Rough figures, taken from calculations and perturbed at random

| Formula | Symmetry | Case | Method | Remark | Thermodynamic charge transition level (-2/-3) from the valence band [eV] |
|---|---|---|---|---|---|
| monoclinic HfO2 | P21/c | F on the O sublattice adjacent to the V_O defect | approximate HSE06 | at or just beyond a band edge in HSE06 | 5.87 |